Estimates, from a fitted model

Columns: ML-estimated atomic volume [Å³]; ML-estimated enthalpy of formation [eV atom⁻¹]; ML-estimated thermal conductivity [W/(m K)]; ML-estimated Debye temperature θ_D [K]
MnSm2BaO5: 14.9 -3.2 1.9 347
TlH2C6S4I4O2: 23 -0.11 1.1 140
AlMg2P2: 19.7 -0.72 4.4 455
Sc3Sb9Nd2Se30: 27 -0.70 0.77 192
F2CrSe4: 21 -1.0 1.4 206
Ge8H7RuS2Cl: 17.0 -0.16 1.6 246
Tl2HfS3: 25 -1.1 0.78 163
Na9Cu2Hf6N2Br2: 22 -0.62 4.1 227
YbK2RbP2O8: 15.0 -2.9 2.6 368
Ag5ZnCsC2P2O6: 16.1 -1.1 0.66 233
Tl2BaO4: 15.7 -1.5 1.8 248
W4Zn5: 14.9 0.04 19 361
BaTbCsS3: 30 -2.2 1.3 226
Na2CsGaAs2: 28 -0.60 1.0 217
Ge3H9N: 12.7 0.02 2.5 233
NiIO3: 13.1 -0.8 3.1 330
H8P2SeI2Cl2N4 (space group P21/c): 17.0 -0.44 1.1 180
MnGe2Se4: 24 -0.48 2.1 195
CoRhK2F7: 14.1 -2.5 2.0 365
NdH3CMoO7: 10.9 -2.0 1.9 352
PdSrSF: 17.7 -2.2 9 285
AgGa2Cr3S8: 18.6 -0.8 1.8 311
Cl2Ir5MnO13Sm2: 13.8 -1.7 3.1 293
Rh0.2Pd0.8: 14.6 0.03 61 302